Estimated by a model fitted to DFT

Task: estimate the estimated HSE06 result for one W atom in place of a host Hf atom adjacent to the Li interstitial in polar orthorhombic HfO2 (remark: shallow levels aren't counted).
Answer: transition level above valence band (-2/-3) 5.09 eV

Task: estimate the ML-estimated HSE06 result for the Ga_Si-H_i complex in alpha-quartz SiO2 (remark: shallow levels aren't counted).
Answer: (0/-2) level measured from the valence band maximum 6.44 eV

Q: What does surrogate HSE06 give for Ti at a site normally held by Ga and the Sn-on-Ga substitution side by side in wurtzite GaN in P63mc (remark: shallow levels aren't counted)?
A: The (+2/+1) level measured from the valence band maximum is 2.39 eV.

Q: What does surrogate HSE06 give for a complex of substitutional Zn on the Zr site and the Ni_i defect at nearest-neighbour separation in monoclinic ZrO2 (remark: shallow levels aren't counted)?
A: The transition level for -1/-2 relative to the VBM is 3.67 eV.